monoclinic ordered Cd0.2Zn0.8Te (P21) was studied in ML-TASK, where its predicted energy band gap equals 2.52 eV.
Within ML-r²SCAN+rVV10, the (0001) face of hexagonal DyHCl2 (P63/mmc) is found to have a surface energy of 0.11 J m⁻².
Within ML-r2SCAN meta-GGA, tetragonal Ba3Y3Ni7Bi2Te13 (P4/mmm) is found to have a resistivity ρ at 300 K of 77 μΩ-cm.
NaMgF3(010) on Li2Se(111) was studied in ML-r²SCAN+rVV10 with HSE06 band edges, where its valence band offset ΔE_v (positive if lower in Li2Se) equals -4.91 eV.